Learned estimates of DFT results for possibly hypothetical materials:

ML-HSE06 run on BiInTeS₂ (space group Pnma, No. 62) finished: formation energy = -0.4 eV/atom
ML-r2SCAN run on Li6Hf3Hg2O5 (space group Fm-3m) finished: formation energy = -2.0 eV/atom
ML-r2SCAN run on Tl₂WO₄ (space group C2/m, No. 12), temperature: 300 finished: mean lattice thermal conductivity with one isotope of each element at 300 K by the Boltzmann equation in r2SCAN = 0.7 W/(m K)
ML-r2SCAN+rVV10 run on amorphous silicon-carbon (78 at.% Si and 22 at.% C, mass density 2.543 g cm⁻³) (remark: a learned potential made the glass) finished: formation energy = 0.3 eV/atom
ML-r2SCAN+rVV10 run on NiSi₂ (111)–1L-SnS interface finished: unrelaxed work of separation = 0.9 J/m²
ML-HSE06 run on Ca₆Sb₂AsP (space group P2₁/c, No. 14), C_{Sb} center (remark: further charges may be stable) finished: transition level above valence band (+1/0) = 0.4 eV
ML-r2SCAN run on MgAuGe3 (space group I4mm) finished: formation energy = 0.0 eV/atom
ML-r2SCAN+rVV10 run on PoSe2Br4 (space group P-1) finished: bulk modulus = 14 GPa
ML-r2SCAN run on MoGaAl (space group Cmcm), (151) surface finished: surface energy = 1.9 J/m2
ML-r2SCAN+rVV10 with HSE06 band edges run on W₂C (010) (Pbcn)/CrSi₂ (10-10) (P6₂22) Schottky contact (remark: this method failed a lab check) finished: electron barrier = 1.1 eV
ML-r2SCAN+rVV10 with HSE06 band edges run on Tl₂BeF₄ (100) (Pnma)/GaAs (111)A (F-43m) stack, fit 2 finished: valence offset (film less substrate) = -3.2 eV
ML-r2SCAN with HSE06's shift run on amorphous Hf₀.₇₄Ti₀.₁₅Lu₀.₁₁O₁.₉₅ (remark: a learned potential made the glass; this method failed a lab check) finished: predicted Tauc gap = 4.4 eV
ML-r2SCAN run on Pd₉Au₂Hg₂InSb₂ (space group Cmmm, No. 65) finished: formation energy = -0.3 eV/atom
ML-r2SCAN run on Ga₃SbAs₂ (space group P2₁/c, No. 14) finished: bulk modulus = 62 GPa
ML-r2SCAN+rVV10 with HSE06 band edges run on Te (10-10) (P3₁21)/GaN (110) (F-43m) stack finished: valence offset (film less substrate) = 1.7 eV
ML-r2SCAN run on Cs₂Mn₂Al₂HN (space group R3m, No. 160), (11-20) facet finished: surface energy = 0.4 J/m2
ML-r2SCAN+rVV10 with HSE06 band edges run on Li₂O (110) with a CoAl (110) overlayer finished: electron barrier = 3.4 eV
ML-r2SCAN with HSE06's shift run on amorphous Te₀.₄₈S₀.₂₈Ga₀.₂₄ (remark: a learned potential made the glass; this method failed a lab check) finished: predicted Tauc gap = 0.7 eV
ML-PBEsol run on V₆FeAl (space group Amm2, No. 38) finished: phonon-limited resistivity at 300 K = 58 μΩ cm
ML-r2SCAN run on Y₃Pt₄Al₄ (space group Immm, No. 71), (123) facet finished: surface energy = 1.4 J/m2
ML-r2SCAN run on CoPt on amorphous HfO2 (remark: a learned potential made the glass; this method failed a lab check) finished: effective work function = 4.8 eV
ML-r2SCAN run on MnNi₂ZnN (space group P4/mmm, No. 123) finished: predicted band gap = 0.0 eV
ML-HSE06 run on amorphous Y₀.₅₄Si₀.₃₆Al₀.₁O₁.₆₈ (remark: a learned potential made the glass) finished: predicted gap with tail states = 5.6 eV
ML-r2SCAN run on LuS₂ (space group P2₁/c, No. 14) (remark: without LO-TO splitting) finished: highest zone-center phonon frequency = 398 cm-1
ML-r2SCAN with HSE06 band edges run on K₂₄MgZn₇H₄₀ (space group I4/mcm, No. 140), Cr_{Zn} center (remark: further charges may be stable) finished: transition level above valence band (+1/0) = 2.0 eV
ML-r2SCAN with HSE06 band edges run on Nb₃Au on AlGaN₂ (000-1) (remark: this method failed a lab check) finished: electron barrier = 1.8 eV
ML-HSE06 with spin-orbit coupling where it matters, averaged at 300 K, over all directions run on SnBa₂Mg₄S₇ (space group P1, No. 1) finished: mean hole mass in HSE06 = 1.4 mₑ
ML-r2SCAN run on Y₄Pt₃Si (space group Pmm2, No. 25) finished: bulk modulus = 103 GPa
ML-r2SCAN+rVV10 run on amorphous Na₀.₅₅Si₀.₃₅Ti₀.₁O₁.₁₈ (remark: a learned potential made the glass) finished: Young's modulus = 50 GPa
ML-HSE06 run on SbI₂Cl (space group P6₃/mmc, No. 194) finished: predicted band gap = 2.5 eV
an ML model of the study of a defect (r2SCAN, against HSE06's band edges, with one trapped carrier's self-interaction removed) run on Zn₂Al₂Te₅ (space group P2₁, No. 4), Sb_{Te} center (remark: further charges may be stable) finished: defect's formation energy in mid-gap, under the growth that favours it = 0.6 eV
ML-r2SCAN+rVV10 run on C5H12As8O8 (space group I-4) finished: hole mass = 5 m_e